Estimated by a model fitted to DFT

ML-predicted DFT-HSE06 run on θ-aluminum oxide, complex formed by Cu at an interstitial site and substitutional Se on the O site (Cu_i–Se_O) finished: E_bind ((Se_O–Cu_i)^{4+} from Se_O^{2+} + Cu_i^{2+}, isolated defects minus complex) = -1.21 eV
estimated DFT-HSE06 run on antiferrodistortive STO, complex formed by substitutional Ta on the Ti site and substitutional Re on the Ti site (Ta_Ti–Re_Ti) finished: E_bind ((Re_Ti–Ta_Ti)^{2+} from Re_Ti^{+} + Ta_Ti^{+}, isolated defects minus complex) = -0.04 eV
ML-estimated DFT-HSE06 run on m-zirconium dioxide, complex formed by substitutional W on the Zr site and substitutional Sr on the Zr site (W_Zr–Sr_Zr) finished: E_bind (neutral pair from neutral constituents, isolated defects minus complex) = 4.99 eV
ML-predicted DFT-HSE06 run on 4H-SiC in P63mc, Bi on Si's site next to O on C's site finished: E_bind ((Bi_Si–O_C)^{0} from Bi_Si^{-} + O_C^{+}, isolated defects minus complex) = 2.29 eV
ML-predicted DFT-HSE06 run on HfZrO4 in Pc, Ca on Zr's site next to La on Hf's site, an ordered alloy finished: E_bind ((Ca_Zr–La_Hf)^{0} from Ca_Zr^{0} + La_Hf^{0}, isolated defects minus complex) = 0.64 eV
ML-estimated DFT-HSE06 run on germanium, complex formed by substitutional Te and substitutional Cl (Te_Ge–Cl_Ge) finished: E_bind ((Cl_Ge–Te_Ge)^{0} from Cl_Ge^{-} + Te_Ge^{2+} + e⁻, isolated defects minus complex) = 1.97 eV
ML-predicted DFT-HSE06 run on β-gallium(III) oxide, complex formed by Fe at an interstitial site and Be at an interstitial site (Fe_i–Be_i) finished: E_bind ((Be_i–Fe_i)^{0} from Be_i^{0} + Fe_i^{0}, isolated defects minus complex) = 0.33 eV
ML-estimated DFT-HSE06 run on monoclinic hafnia in P21/c, complex formed by substitutional Ti on the Hf site and substitutional Te on the O site (Ti_Hf–Te_O) finished: E_bind (EF = Ev + Eg/2, isolated defects minus complex) = 1.09 eV
ML-predicted DFT-HSE06 run on quartz (silica) in P3221, complex formed by Cu at an interstitial site and substitutional Re on the Si site (Cu_i–Re_Si) finished: E_bind (neutral pair from neutral constituents, isolated defects minus complex) = 2.64 eV
ML-DFT-HSE06 run on gallium phosphide, complex formed by K at an interstitial site and substitutional S on the P site (K_i–S_P) finished: E_bind ((S_P–K_i)^{2+} from S_P^{+} + K_i^{+}, isolated defects minus complex) = -0.41 eV
ML-predicted DFT-HSE06 run on CaF2 in Fm-3m, B on Ca's site next to S on F's site finished: E_bind ((B_Ca–S_F)^{+} from B_Ca^{+} + S_F^{0}, isolated defects minus complex) = 2.01 eV
ML-predicted DFT-HSE06 run on silicon, complex formed by Ni at an interstitial site and Mn at an interstitial site (Ni_i–Mn_i) finished: E_bind ((Mn_i–Ni_i)^{2+} from Mn_i^{2+} + Ni_i^{0}, isolated defects minus complex) = 0.22 eV
surrogate DFT-HSE06 run on indium phosphide, complex formed by substitutional Y on the In site and substitutional N on the P site (Y_In–N_P) finished: E_bind ((N_P–Y_In)^{0} from N_P^{0} + Y_In^{0}, isolated defects minus complex) = 0.39 eV
ML-estimated DFT-HSE06 run on disilicon dinitride oxide in Cmc21, complex formed by Cu at an interstitial site and substitutional B on the Si site (Cu_i–B_Si) finished: E_bind ((B_Si–Cu_i)^{2-} from B_Si^{-} + Cu_i^{-}, isolated defects minus complex) = -0.24 eV
estimated DFT-HSE06 run on gallium nitride, complex formed by substitutional Sc on the Ga site and substitutional Ca on the Ga site (Sc_Ga–Ca_Ga) finished: E_bind (neutral pair from neutral constituents, isolated defects minus complex) = 0.03 eV
surrogate DFT-HSE06 run on MgO in Fm-3m, Li on Mg's site next to N on O's site finished: E_bind ((Li_Mg–N_O)^{-} from Li_Mg^{-} + N_O^{0}, isolated defects minus complex) = 0.19 eV
estimated DFT-HSE06 run on β-silicon nitride, complex formed by substitutional Te on the N site and a Si antisite on the N site (Te_N–Si_N) finished: E_bind (n-type limit, EF = Ec, isolated defects minus complex) = 0.51 eV
ML-predicted DFT-HSE06 run on zinc-blende SiGe in F-43m, complex formed by substitutional S on the Ge site and substitutional As on the Ge site (S_Ge–As_Ge), an ordered alloy finished: E_bind ((As_Ge–S_Ge)^{3+} from As_Ge^{+} + S_Ge^{2+}, isolated defects minus complex) = -0.56 eV
ML-predicted DFT-HSE06 run on hafnium silicate in I41/amd, complex formed by substitutional N on the O site and substitutional Fe on the Si site (N_O–Fe_Si) finished: E_bind ((Fe_Si–N_O)^{4+} from Fe_Si^{0} + N_O^{4+}, isolated defects minus complex) = 2.79 eV
surrogate DFT-HSE06 run on 2H-tungsten diselenide in P63/mmc, complex formed by substitutional Te on the Se site and substitutional Hf on the W site (Te_Se–Hf_W) finished: E_bind ((Hf_W–Te_Se)^{0} from Hf_W^{0} + Te_Se^{0}, isolated defects minus complex) = 0.13 eV
estimated DFT-HSE06 run on aluminum nitride, complex formed by a native Al interstitial and substitutional C on the Al site (Al_i–C_Al) finished: E_bind ((C_Al–Al_i)^{0} from C_Al^{-} + Al_i^{+}, isolated defects minus complex) = 6.07 eV
estimated DFT-HSE06 run on rutile tin dioxide, complex formed by substitutional Ti on the Sn site and substitutional B on the Sn site (Ti_Sn–B_Sn) finished: E_bind (n-type limit, EF = Ec, isolated defects minus complex) = 0.18 eV
estimated DFT-HSE06 run on hexagonal lanthana, complex formed by substitutional Zr on the La site and substitutional S on the O site (Zr_La–S_O) finished: E_bind ((S_O–Zr_La)^{3+} from S_O^{2+} + Zr_La^{+}, isolated defects minus complex) = 0.54 eV
surrogate DFT-HSE06 run on rutile GeO2 in P42/mnm, B on Ge's site next to interstitial Na finished: E_bind ((B_Ge–Na_i)^{+} from B_Ge^{0} + Na_i^{+}, isolated defects minus complex) = 0.64 eV